Rough figures, taken from calculations and perturbed at random

Q: What does approximate HSE06 give for tantalum at a hafnium site next to an extra, interstitial nitrogen atom in monoclinic HfO2 (remark: Ta_Hf–N_i can rearrange into a lower defect; N_i can rearrange into a lower defect)?
A: The binding energy with the Fermi level at the host's own trapped hole's level is 0.07 eV.

Task: estimate the approximate r2SCAN result for the -3 state of Y on In moving with a neighbouring V_In in In2O3 (Ia-3) (bixbyite).
Answer: diffusion barrier (in all three dimensions) 2.04 eV

Q: What does approximate HSE06 give for the V_Mg-V_Mg pair in rock-salt MgO (remark: v_Mg–v_Mg(0) can rearrange into a lower defect; the host may rearrange around v_Mg–v_Mg(0))?
A: The binding energy (attraction positive) for v_Mg(0) + v_Mg(0) → v_Mg–v_Mg(0) is 1.05 eV.

Task: estimate the approximate HSE06 result for Al on Si's site next to Ge on Si's site in silicon.
Answer: complex binding energy with E_F at the valence band's top 0 eV

Q: What does approximate HSE06 give for the Co interstitial, q = +2 in GeO2 (P3121) (α-quartz, unpaired electrons: 3)?
A: The migration enthalpy (along [0 0 1]) is 0.28 eV.

Task: estimate the approximate HSE06 result for Ag occupying one Cd site and the Cd vacancy on neighbouring sites in sphalerite-type CdTe (remark: Ag_Cd–v_Cd can rearrange into a lower defect).
Answer: energy lowering upon pairing, Ag_Cd(0) + v_Cd(0) → Ag_Cd–v_Cd(0) 0.73 eV

Q: What does approximate HSE06 give for As in place of one Si atom paired with a B_Si substitution in 4H-SiC (P63mc)?
A: The binding energy, neutral complex from neutral partners is 3.55 eV.

Task: estimate the approximate HSE06 result for the Cd_Ga-O_P pair in zinc-blende GaP (F-43m).
Answer: binding energy for E_F pinned at mid-gap 0.95 eV

Q: What does approximate HSE06 give for Mg at a Ti site in antiferrodistortive SrTiO3 (remark: sensitive to the host's soft mode; the perfect host can distort, which the reference lacks; the host may rearrange around Mg_Ti(0))?
A: The ε(0/-2) measured down from the conduction band edge is 2.53 eV.

Task: estimate the approximate r2SCAN result for tantalum migration by the vacancy mechanism in Ni (Fm-3m) (fcc, on Ni's site, paired with a vacancy of Ni).
Answer: migration barrier (in all three dimensions) 0.88 eV

Q: What does approximate HSE06 give for F replacing a N atom paired with S replacing a N atom in wurtzite GaN?
A: The fixed-charge binding energy (q = +1) is 0.64 eV.

Q: What does approximate HSE06 give for Si replacing a Zr atom beside a Ca_Zr substitution in monoclinic ZrO2 (remark: some electrons of Ca_Zr–Si_Zr(-3) may be the host's own)?
A: The binding energy (positive if they attract) (Ca_Zr(-2) + Si_Zr(-1) → Ca_Zr–Si_Zr(-3)) is 0.06 eV.

Task: estimate the approximate HSE06 result for Li on the Ga site beside Ca in place of one Ga atom in beta-Ga2O3.
Answer: binding energy (positive if they attract) (Ca_Ga(-1) + Li_Ga(+1) → Ca_Ga–Li_Ga(0)) 1.83 eV

Q: What does approximate HSE06 give for one Mg atom in place of a host Al atom adjacent to an interstitial H atom in wurtzite AlN (P63mc)?
A: The (0/-2) level measured from the valence band maximum is 4.12 eV.

Q: What does approximate HSE06 give for the Pd interstitial with charge 0 in ZnO (wurtzite)?
A: The migration barrier (in all three dimensions) is 0.59 eV.

Q: What does approximate HSE06 give for the first-neighbour pair formed by N substituting for Ge and one In atom in place of a host Ge atom in Ge-I?
A: The 0/-1 charge-state transition energy above the VBM is 0.67 eV.

Task: estimate the approximate r2SCAN result for Cr migration by the interstitial mechanism in Al2O3 (R-3c) (corundum, charge +3, unpaired electrons: 3) (remark: 1 of the search's elastic bands or relaxations gave no result, which could hide a lower path).
Answer: hopping barrier for long-range diffusion (along [0 0 1]) 3.34 eV

Task: estimate the approximate HSE06 result for Li_i(+1) in hexagonal La2O3 (remark: The lowest form's or the saddle's largest moves, in the smaller cell and then in HSE06, add up to over 0.8 Å, so HSE06's value is less sure).
Answer: kinetic barrier to long-range diffusion (within the (0 0 1) plane) 0.17 eV

Task: estimate the approximate r2SCAN result for Ni_int(0) in diamond.
Answer: diffusion barrier (in all three dimensions) 0.23 eV

Q: What does approximate r2SCAN give for the interstitial Cl atom in the +1 charge state in CaF2 (fluorite-type)?
A: The kinetic barrier to long-range diffusion (in all three dimensions) is 1.06 eV.

Task: estimate the approximate HSE06 result for the Al_Hf-H_i pair in HfZrO4 (Pc) (an ordered alloy).
Answer: transition level above valence band (0/-2) 3.96 eV

Task: estimate the approximate HSE06 result for the 1NN complex of one S atom in place of a host As atom with a single N atom replacing As in zinc-blende GaAs (remark: the host may rearrange around N_As–S_As(-1)).
Answer: complex binding energy for total charge -1 0.55 eV

Q: What does approximate HSE06 give for one P atom in place of a host Si atom as a nearest neighbour of a single F atom replacing O in α-quartz SiO2?
A: The ε(0/-2) referenced to the valence band edge is 7.44 eV.

Q: What does approximate HSE06 give for a C atom occupying a N site next to an O atom at an interstitial site in β-Si3N4 (P63/m) (remark: the host may rearrange around C_N–O_i(-3))?
A: The thermodynamic charge transition level (-1/-3) from the valence band is 3.75 eV.

Q: What does approximate HSE06 give for Ti migration by the interstitial mechanism in YF3 (Pnma) (orthorhombic, charge +2, unpaired electrons: 2)?
A: The hopping barrier for long-range diffusion (along [0 1 0]) is 0.99 eV.

Q: What does approximate HSE06 give for Cd on In's site next to Zn on In's site in zinc-blende InP (F-43m) (remark: Cd_In–Zn_In(-1) may not be converged)?
A: The association energy for Cd_In(-1) + Zn_In(-1) + h⁺ → Cd_In–Zn_In(-1) is -0.09 eV.

Q: What does approximate HSE06 give for Ca on Y's site next to Ge on Y's site in bixbyite Y2O3?
A: The binding energy with pair and constituents neutral is 3.96 eV.

Q: What does approximate HSE06 give for the Mg_Cu-Zn_Cu complex in Cu2O (Pn-3m) (remark: the host may rearrange around Mg_Cu–Zn_Cu(0); the host may rearrange around Mg_Cu–Zn_Cu(-1); at or just beyond a band edge in HSE06)?
A: The ε(0/-1) − E_V is 2.29 eV.

Task: estimate the approximate HSE06 result for one H atom in an interstitial position immediately neighbouring a vacancy on the N sublattice in orthorhombic Si2N2O (remark: v_N–H_i can rearrange into a lower defect; v_N can rearrange into a lower defect).
Answer: energy lowering upon pairing, v_N(-1) + H_i(-1) → v_N–H_i(-2) 0.48 eV

Task: estimate the approximate HSE06 result for B vacancy in BN (F-43m).
Answer: CBM-referenced depth of ε(-1/-2) 2.84 eV

Q: What does approximate HSE06 give for the As-on-B substitution adjacent to one As atom in place of a host B atom in zinc-blende BAs?
A: The binding energy (positive if they attract) (As_B(+1) + As_B(+2) → As_B–As_B(+3)) is -0.33 eV.

Task: estimate the approximate HSE06 result for In at a site normally held by Zn with a vacancy on the Zn sublattice as its nearest neighbour in zinc-blende ZnSe.
Answer: ε(0/-1) referenced to the valence band edge 0.4 eV